Estimates, from a fitted model

# ML-estimated band gap [eV]
Na0.01Cs0.99LaTe2: 2.6
I-42m Mg2AgInS3.6Se0.4: 2.6
CsAg(AsK4)2: 1.3
Rb6Zn3Ge10SeS24: 3.1
Pr(TlS2)3: 1.5
Ru2Pb4SBr12: 1.5
NaSmSiS4: 3.4
Ba2Sb1.3Bi0.7Te5: 0.54
P-31m BiSnS3: 1.0
BaAl1.8In0.2B2O7: 5.5
Eu1.9Yb0.1MnSi2S6O: 2.4
AgH3Se2O6: 4.0
La4Y3Ag3S12: 2.3
Fm-3m Mg0.07Ni0.93O: 3.9
PAg0.5Li0.5I2O8: 3.0
Cr0.96Mg0.04Br2: 2.8